| crystal | theory | remark | result |
|---|---|---|---|
| melt-quenched amorphous (SiO₂)₀.₇₁₈(Ta₂O₅)₀.₂₈₂ | ML-HSE06 hybrid DFT | a learned potential made the glass | predicted bandgap with tail states 5.1 eV |
| Hg₀.₃₇₅Zn₀.₆₂₅Te/In₀.₀₆₂₅Al₀.₉₃₇₅As₀.₁₂₅Sb₀.₈₇₅ heterojunction on GaSb(110) | ML-HSE06 with spin–orbit coupling | this method failed a lab check | conduction band step from the first layer to the second layer 0.5 eV |